Machine-learning estimates, not calculations

compound	theory	remark	ideal work of separation [J/m^2]
palladium monosilicide (101) (Pnma)/MgAg(100) (Pm-3m)	ML-estimated r2SCAN+rVV10	-	2.32
zinc aluminate (100) (Fd-3m)/neodymium oxychloride (001) (P4/nmm)	ML-estimated r2SCAN+rVV10	-	1.64
germanium telluride (11-20) (R3m)/titanium trisulfide (001) (P21/m)	ML-estimated r2SCAN+rVV10	-	0.35
YbIn(100) (Pm-3m)/hafnium dihydride (101) (I4/mmm)	ML-estimated r2SCAN+rVV10	-	1.89
scandium(0001)/lanthanum phosphate (010)	ML-estimated r2SCAN+rVV10	this method failed a lab check: a work of adhesion's change between two substrates	1.11
tungsten diphosphide (021) (Cmc21)/bismuth(0001) (R-3m)	ML-estimated r2SCAN+rVV10	-	0.7
VRh3(100) (Pm-3m)/V6C5(0001) (P3112)	ML-estimated r2SCAN+rVV10	-	5.86
Pbcn W2C(111) on Im-3m Mo(110)	ML-estimated r2SCAN+rVV10	-	5.07
Pm-3m AuZn(111) on P63/mmc BN(0001)	ML-estimated r2SCAN+rVV10	this method failed a lab check: work of separation	0.45
diplatinum silicide (112) (I4/mmm)/yttrium disilicide (10-11) (P6/mmm)	ML-estimated r2SCAN+rVV10	-	2.74
zinc(0001)/SrO-terminated strontium titanate (001)	ML-estimated r2SCAN+rVV10	this method failed a lab check: a work of adhesion's change between two substrates	0.66
YbPd(111) (Pm-3m)/niobium pentoxide (100) (C2/c)	ML-estimated r2SCAN+rVV10	this method failed a lab check: work of separation	1.55